# Output of a DFT surrogate for materials that may not exist

Task: estimate the ML-r²SCAN result for Nb3Co10Ru2Pt5 [P3m1].
Answer: shear modulus 95 GPa

Task: estimate the ML-r2SCAN+rVV10 result for amorphous Si87Ti13 oxide (remark: a learned potential made the glass).
Answer: formation energy -3.01 eV/atom

Q: What does ML-HSE06 + spin-orbit coupling give for the Ga0.1875In0.8125As/In0.0625Al0.4375Ga0.5As0.25Sb0.75 heterojunction, coherently strained to (001)-oriented In0.25Al0.75Sb (remark: this method failed a lab check)?
A: The electron barrier from the first layer into the second is 0.97 eV.

Q: What does ML-r2SCAN+rVV10 give for amorphous W19Ge65C16 (at.%, density 1.773 g/cm³) (remark: a learned potential made the glass)?
A: The formation energy is 0.41 eV/atom.

Task: estimate the ML-HSE result for In on Cd's site in Cd4Te3Se [P-43m] (remark: further charges may be stable).
Answer: transition level above valence band (+1/0) 1.45 eV

Task: estimate the ML-r2SCAN+rVV10 with HSE06 band edges result for the magnesium fluoride (110)/palladium(001) interface.
Answer: electron barrier 3.41 eV

Q: What does ML-r2SCAN+D3 give for amorphous Ge11Te8S81 (at.%) (remark: a learned potential made the glass)?
A: The estimated gap without tail states is 2.05 eV.

Q: What does ML-r2SCAN, quasi-harmonic to first order give for Na2ThP2 [P-3m1]?
A: The mean linear thermal expansion at 300 K by r2SCAN is 16.4 10⁻⁶/K.

Task: estimate the ML-HSE result for BaAgAsSe3 [P21/c].
Answer: estimated band gap 2.10 eV

Task: estimate the ML-r²SCAN result for the (211) surface of Pd2Mg3Sn [Pn-3m].
Answer: surface energy 0.91 J/m2

Task: estimate the ML-r2SCAN+rVV10 result for the Ta-terminated tungsten carbide-structured tantalum nitride (10−11)/palladium(111) interface (remark: this method failed a lab check).
Answer: work of separation 4.99 J/m²

Task: estimate the ML-r2SCAN with HSE06 band edges result for Cu2Sb on InGaP2(001) (remark: this method failed a lab check).
Answer: electron barrier 0.91 eV

Q: What does ML-r²SCAN give for a Li2MnSe2(01-12) slab [P-3m1]?
A: The ionization energy is 4.66 eV.

Task: estimate the ML-r2SCAN+rVV10 with HSE06 band edges result for Cmce BaSiN2(010) on Fd-3m Ge(110), fit 3.
Answer: valence offset (film less substrate) -0.57 eV

Q: What does ML-HSE give for Cu4PtPb3Se4O24 [C2/c]?
A: The electronic permittivity is 4.00.

Q: What does ML-r2SCAN+rVV10 give for amorphous Ga6Ge64S30 (at.%) (remark: a learned potential made the glass)?
A: The Young's modulus is 65 GPa.